Approximate values from a learned model for materials that may not exist (not calculations).

According to ML-r²SCAN+rVV10, non-crystalline (ZrO2)0.765(Ga2O3)0.148(Nb2O5)0.086 (remark: a learned potential made the glass) has a Young modulus of 126 GPa.